Rough figures, taken from calculations and perturbed at random

- monoclinic HfO2 (#14), Mg substituting for Hf complexed with a H interstitial: approximate HSE06 binding energy (positive if they attract) (Mg_Hf(-2) + H_i(+1) → Mg_Hf–H_i(-1)) 0.97 eV